Estimates, from a fitted model

# ML-estimated compressional wave velocity [km/s]; ML-estimated Debye temperature [K]; ML-estimated highest phonon frequency [cm⁻¹]; ML-estimated heat of formation [eV per atom]
MnAsS is 4.83 320 338 -0.60
HoAgSe2 is 3.50 200 188 -1.36
NbW2 is 5.1 340 300 0.00
Y4Zr9Ge6C6 is 6.2 460 532 -0.93
MgB1.95C0.05 is 11.2 1000 777 -0.23
TiGa2 is 5.5 430 278 -0.44
Co1.97Fe0.9408Ag0.0392Si1.05 is 6.7 490 336 -0.38
InGeS3 is 3.76 230 410 -0.61
CCu2 is 5.7 400 736 0.46
Ba0.92Ni4Sb8.72Sn3.28 is 4.21 260 207 -0.33
Dy2Mn3Cu9Pt7 is 4.24 260 271 -0.43
tetragonal Cu0.7Tl0.3InTe2 (#122) is 3.06 170 177 -0.34
SiPt3 is 4.24 250 360 -0.59
VSiTe3 is 3.14 220 510 -0.39
Ca3Ag3Sb4As is 3.80 220 217 -0.61
trigonal La6Nd3Pd14 (#143) is 3.72 200 180 -0.85